Predictions of a model fitted to DFT for materials that may not exist

ML-r2SCAN gives Sc3Co8B3Au4 (P-4m2) a compression modulus of 163 GPa. ML-r2SCAN predicts that RbGaAs2S5 (P1) has a compression modulus of 15.6 GPa. ML-r2SCAN predicts that O19Al17Sb25 (I-4m2) has a compression modulus of 52 GPa. ML-r2SCAN gives CaTa2In4Co9Ni2 (Cmmm) a compression modulus of 135 GPa. ML-r2SCAN predicts that LiMn2Rh2Ga (Cmcm) has a compression modulus of 127 GPa. ML-r2SCAN gives Fe7Ru24As (Pm-3m) a compression modulus of 265 GPa. ML-r2SCAN gives Ga5Hf6N10 (P3m1) a compression modulus of 171 GPa. ML-r2SCAN gives Li5PuMn3VO10 (Pc) a compression modulus of 92 GPa.